Estimated by a model fitted to DFT

When the TaRu(101) [P4/mmm]/Co2FeAl(100) [Fm-3m] interface is calculated with estimated r²SCAN+rVV10, the separation work is 4.72 J/m^2.

We ran estimated r²SCAN+rVV10 on the molybdenum diphosphide (111) [Cmc21]/bismuth oxyselenide (101) [I4/mmm] interface (remark: this method failed a lab check: work of separation) and found that its separation work is 0.79 J/m^2.